Estimated by a model fitted to DFT

Q: What does ML-predicted r2SCAN+rVV10 give for TiAl3(001) deposited on Ta(100)?
A: The interface separation energy is 3.76 J m-2.

Task: estimate the ML-predicted r2SCAN+rVV10 result for Zn(0001) deposited on MgAu(100).
Answer: interface separation energy 1.79 J m-2

Q: What does ML-predicted r2SCAN+rVV10 give for Fm-3m Na2Te(111) on P42/ncm AuI(001)?
A: The interface separation energy is 0.25 J m-2.

Q: What does ML-predicted r2SCAN+rVV10 give for LiZnN(110) deposited on TiS3(001)?
A: The interface separation energy is 0.61 J m-2.